# Estimates from a network trained on simulations for possibly hypothetical materials

Within ML-r2SCAN, Ag2MgCr2O8 (Amm2) is found to have a shear modulus of 15 GPa.